Crystal & Symmetry & Case & Theory & Remark & Result \\
\hline
tetragonal barium tungstate (101) deposited on tetragonal praseodymium oxybromide (001) & - & - & ML-r²SCAN+rVV10 & this method failed a lab check & work of separation 0.3 J/m² \\
SrZn2Se3 & Pmn21 & - & ML-r²SCAN+rVV10 & - & estimated band gap 1.9 eV \\
CuMnGaS3 & Cm & (010) surface & ML-DFT-r2SCAN & - & ionization energy 5.5 eV \\
glassy Si$_{0.9}$Ta$_{0.1}$O$_x$ & - & - & ML-r²SCAN+rVV10 & a learned potential made the glass & Young's modulus 67 GPa \\
ordered Sc0.4Ga0.6N & #194 & - & ML-r²SCAN and r²SCAN+rVV10 & - & electronic permittivity 6.7 \\
Ge1 Mg3 Se16 Zn12 & #217 & V(Zn) defect, at the defect's most favorable μ limit & ML-r²SCAN with HSE06 band edges & further charges may be stable & formation energy with Fermi level in mid gap 0.4 eV \\
a-(GeO2)0.74(HfO2)0.15(MgO)0.11 & - & - & ML-DFT-r2SCAN & a learned potential made the glass & static dielectric constant 9 \\
Ba1 Cr1 N4 Y2 & #63 & - & ML-DFT-r2SCAN & - & formation energy -1.4 eV per atom \\
a-(La2O3)0.29(HfO2)0.372(TiO2)0.248(Bi2O3)0.09 & - & - & ML-DFT-r2SCAN & a learned potential made the glass & static dielectric constant 23 \\
amorphous SiO2/HfO2 gate stack with 75% Ra–25% Pa oxide dipole layer & - & - & ML-DFT-r2SCAN & a learned potential made the glass; this method failed a lab check; the HfO2 is largely crystalline & threshold shift -0.84 V \\
C1 Ge1 S4 & #23 & V(S) defect & ML-DFT-HSE06 & further charges may be stable & transition level above valence band (+1/0) 0.3 eV \\
La2 O9 Si1 Ti2 & #12 & - & ML-DFT-HSE06 & - & estimated band gap 4.1 eV \\
Ag1 Cd2 Ga1 Se4 & #4 & Ag(Cd) defect & ML-r²SCAN+rVV10 with HSE06 band edges & further charges may be stable & transition level above valence band (0/-1) 0.4 eV \\
Fe2SnAsTe4 & P2/m & - & ML-r²SCAN+rVV10 & - & estimated band gap 0.0 eV \\
Cu1 Fe3 Si4 & #6 & - & ML-DFT-r2SCAN & - & plasma energy in r2SCAN 2.3 eV \\
gallium arsenide/In0.1875Ga0.8125As0.5625Sb0.4375 interface on a (110) GaAs substrate & - & - & ML-HSE06 with spin–orbit coupling & this method failed a lab check & hole barrier from the first layer into the second -0.7 eV \\
Tc3Rh on top of a-Al2O3 & - & - & ML-DFT-r2SCAN & a learned potential made the glass & unrelaxed work of separation 1.9 J/m² \\
amorphous Zn77In14W9 oxide & - & - & ML-r²SCAN+rVV10 & a learned potential made the glass & density 6.1 g/cm³ \\
a-Hf34Se58S8 (at.%) & - & - & ML-r²SCAN+rVV10 & a learned potential made the glass & Young's modulus 51 GPa \\
Al1 Au2 Sb1 Sc2 & #122 & V(Au) defect & ML-r²SCAN with HSE06 band edges & further charges may be stable & transition level above valence band (+1/0) 0.3 eV \\
In2 N2 W1 & #174 & - & ML-DFT-r2SCAN & - & estimated band gap 0.0 eV \\
dicobalt boride/AlGaN2(0001) interface & - & - & ML-DFT-r2SCAN & - & interface energy 2.4 J/m² \\
C5H10As2O7P2 & #2 & - & ML-DFT-HSE06 & - & estimated band gap 5.9 eV \\
Fe2 Ni1 O6 Pd1 & #146 & - & ML-DFT-HSE06 & - & estimated band gap 2.5 eV \\
wurtzite-derived Zn2PN3 & - & - & ML-DFT-r2SCAN & - & electronic permittivity 5.1 \\
Ag1 Sc5 Se8 & #216 & - & ML-DFT-r2SCAN & - & electronic permittivity 7.6 \\
TlAl3As4 & P-43m & As vacancy & ML-r²SCAN with HSE06 band edges & further charges may be stable & transition level above valence band (+1/0) 0.9 eV \\
Ti2CCl2–single-layer platinum ditelluride interface & - & - & ML-r²SCAN+rVV10 with HSE06 band edges & this method failed a lab check & electron barrier 0.8 eV \\
Ni1 Pd1 Zr4 & #65 & (001) facet & ML-DFT-r2SCAN & - & work function 4.1 eV \\
crystalline NbPt on amorphous Al2O3 & - & - & ML-DFT-r2SCAN & a learned potential made the glass & unrelaxed work of separation 2.9 J/m² \\
Rh31 Ta1 & #221 & (100) facet & ML-DFT-r2SCAN & - & surface energy 2.6 J/m² \\
Ti2Cu3/AlGaN2(000-1) interface & - & - & ML-r²SCAN with HSE06 band edges & this method failed a lab check & electron barrier 1.5 eV \\